Estimates for ideal, clean interfaces

formula & method & work of separation W$_{sep}$ [J m⁻²] \\
\hline
Nb$_5$Si$_3$(101) on CuSe$_2$(010) & ML-predicted r2SCAN+rVV10 & 3.4 \\
trigonal La$_2$O$_3$(0001) on InGaAs$_2$(112) [zincblende (110)] & ML-predicted r2SCAN+rVV10 & 0.9 \\